Estimated by a model fitted to DFT

Formula	Space group	Case	Theory	Result
monoclinic ZrO₂	-	lanthanum–nitrogen defect pair (La_Zr–Nᵢ)	ML-predicted HSE06	binding energy (positive if they attract) (La_Zr(-1) + N_i(+3) → La_Zr–N_i(+2)) 1.09 eV
monoclinic HfO₂	-	phosphorus–tungsten defect pair (P_Hf–W_Hf)	ML-predicted HSE06	binding energy (positive if they attract) (P_Hf(+1) + W_Hf(0) → P_Hf–W_Hf(+1)) 0.21 eV
beta-Ga₂O₃	-	germanium–manganese defect pair (Ge_Ga–Mnᵢ)	estimated HSE06	binding energy (positive if they attract) (Ge_Ga(+1) + Mn_i(0) → Ge_Ga–Mn_i(+1)) 0 eV
4H-SiC	P63mc	S on C's site next to interstitial Li	ML-estimated HSE06	binding energy (positive if they attract) (S_C(0) + Li_i(+1) → S_C–Li_i(+1)) 1.13 eV
wurtzite AlN	P63mc	Ga on Al's site next to Se on N's site	ML-estimated HSE06	binding energy (positive if they attract) (Fermi level at mid-gap) 0.13 eV
Ge	-	copper–germanium defect pair (Cuᵢ–Geᵢ)	estimated HSE06	binding energy (positive if they attract) (Cu_i(+1) + Ge_i(0) + e⁻ → Cu_i–Ge_i(0)) 0.56 eV
bixbyite In₂O₃	-	sodium–vacancy defect pair (Na_In–V_O)	estimated HSE06	binding energy (positive if they attract) (Fermi level at mid-gap) 2.06 eV
As1 Ga1	-	yttrium–lithium defect pair (Y_Ga–Liᵢ)	surrogate HSE06	binding energy (positive if they attract) (Y_Ga(0) + Li_i(+1) → Y_Ga–Li_i(+1)) 0.1 eV